Machine-learning estimates for materials that may not exist:

crystal  theory  remark  barrier height Φ_Bn [eV]
cubic tantalum nitride (100) contact to lithium peroxide (10-12)  ML-r2SCAN+rVV10 with HSE06 band edges  this method failed a lab check  1.99
aluminum (100) contact to Ba2PdF6 (100)  ML-r2SCAN+rVV10 with HSE06 band edges  this method failed a lab check  1.04
titanium disilicide (021) [Cmcm] contact to trigonal germanium dioxide (10-11)  ML-r2SCAN+rVV10 with HSE06 band edges  this method failed a lab check  0.60
tantalum hemicarbide (10-10) contact to MgO2H2 (0001)  ML-r2SCAN+rVV10 with HSE06 band edges  this method failed a lab check  1.16
hexagonal lanthanum (0001) contact to CaGa4O7 (20-1)  ML-r2SCAN+rVV10 with HSE06 band edges  this method failed a lab check  0.13
palladium (111) contact to lithium selenide (111)  ML-r2SCAN+rVV10 with HSE06 band edges  this method failed a lab check  1.60
zirconium diboride (0001) contact to barium germanate (001)  ML-r2SCAN+rVV10 with HSE06 band edges  this method failed a lab check  0.29
zirconium monogermanide (010) contact to ferroelectric orthorhombic hafnium oxide (100)  ML-r2SCAN+rVV10 with HSE06 band edges  this method failed a lab check  1.58
titanium monosilicide (110) contact to chromium nitride (100)  ML-r2SCAN+rVV10 with HSE06 band edges  this method failed a lab check  0.46
NdPt2 (100) contact to tetragonal barium titanate (100)  ML-r2SCAN+rVV10 with HSE06 band edges  this method failed a lab check; 4f levels left out  0.13
P63/mmc Nd(0001) on R-3m RbTbS2(10-14)  ML-r2SCAN+rVV10 with HSE06 band edges  this method failed a lab check; 4f levels left out  0.27
Nb3Au (111) contact to lead tetrafluoride (001)  ML-r2SCAN+rVV10 with HSE06 band edges  this method failed a lab check  -0.10
Ti2InN (0001) contact to lanthanum phosphide (100)  ML-r2SCAN+rVV10 with HSE06 band edges  this method failed a lab check  -0.50
yttrium dihydride (111) contact to ScAl3C3 (0001)  ML-r2SCAN+rVV10 with HSE06 band edges  this method failed a lab check  0.73
V3B2 (100) contact to t-HfO2 (101), fit 2  ML-r2SCAN+rVV10 with HSE06 band edges  this method failed a lab check  1.90
Nb3B4 (001) contact to aluminum tantalate (001)  ML-r2SCAN+rVV10 with HSE06 band edges  this method failed a lab check  0.94
tantalum (110) contact to barium hexafluorosilicate (11-20)  ML-r2SCAN+rVV10 with HSE06 band edges  this method failed a lab check  3.41
P63/mmc Re(0001) on R-3m ErOF(0001)  ML-r2SCAN+rVV10 with HSE06 band edges  this method failed a lab check; 4f levels left out  2.93
MgAg (100) contact to distrontium germanide (010)  ML-r2SCAN+rVV10 with HSE06 band edges  this method failed a lab check  0.39
vanadium nitride (100) contact to titanium dioxide (100) [P4_2/mnm]  ML-r2SCAN+rVV10 with HSE06 band edges  this method failed a lab check  0.42
yttrium hexaboride (110) contact to Bi2Al4O9 (100), fit 2  ML-r2SCAN+rVV10 with HSE06 band edges  this method failed a lab check  0.96
niobium diantimonide (001) contact to thorium dioxide (111)  ML-r2SCAN+rVV10 with HSE06 band edges  this method failed a lab check  1.75
tetragonal molybdenum dioxide (100) contact to AlO2H (100)  ML-r2SCAN+rVV10 with HSE06 band edges  this method failed a lab check  4.96
Pd3Sn (110) contact to rubidium fluoride (100), fit 2  ML-r2SCAN+rVV10 with HSE06 band edges  this method failed a lab check  2.88